Estimates from a network trained on simulations for materials that may not exist (not first-principles results).

## W₂MoSe₆ in P-6m2, no. 187, interstitial H atom (Hᵢ)
ML-DD-RSH-CAM results
remark: further charges may be stable
(+/0) donor level above the valence band: 1.14 eV